Compound  Symmetry  System  Method  Formation energy E_f [eV]
MnCu₈Ag₃Pd₄  No. 215  neutral missing manganese atom, in the manganese-rich limit  ML-r2SCAN  1.4
SrHgS₂  No. 58  neutral missing sulfur atom, in the sulfur-rich limit  ML-r2SCAN  1.8
RbSbSe₂  No. 166  neutral missing selenium atom, in the selenium-rich limit  ML-r²SCAN+rVV10  2.2
GaCuBr₂Cl₂  No. 139  neutral missing bromine atom, in the bromine-rich limit  ML-r²SCAN+rVV10  2.6
Ba₆Sc₂O₉  No. 15  neutral missing oxygen atom, in the oxygen-rich limit  ML-r2SCAN  6.1
AgCd₂InS₄  No. 31  neutral missing sulfur atom, in the sulfur-rich limit  ML-r²SCAN+rVV10  2.4
FeSb₂SiO₆  No. 2  neutral missing oxygen atom, in the oxygen-rich limit  ML-r²SCAN+U  4.0
Ca3SnSe4  I4/mmm  neutral Se vacancy, Se-rich  ML-r²SCAN+rVV10  4.0
Hf₇Nb₂N₉  No. 225  neutral missing nitrogen atom, in the nitrogen-rich limit  ML-r2SCAN  0.5
CrGa₂  No. 166  neutral missing gallium atom, in the gallium-rich limit  ML-r2SCAN  1.1
Na2TaNbO6  R3  neutral O vacancy, O-rich  ML-r2SCAN  6.3
Zn3Si  Pmmn  neutral Si vacancy, Si-rich  ML-r2SCAN  -0.1